Task: estimate the ML-r2SCAN+rVV10 result for orthorhombic KRuS2 (Cmcm).
Answer: magnetic moment per atom 0.000 μB/atom

Q: What does ML-DFT-r2SCAN give for Mg10Al12Ag3Au5 (P4/mmm)?
A: The Pugh ratio (K/G) is 2.41.

Q: What does ML-r2SCAN+rVV10 give for orthorhombic HfSi(210)/monoclinic Bi2Se3O10(100)?
A: The interface dipole is -1.45 eV.

Task: estimate the ML-r2SCAN+rVV10 result for PbAl2 (P4/nmm).
Answer: cohesive energy of the solid 3.27 eV per atom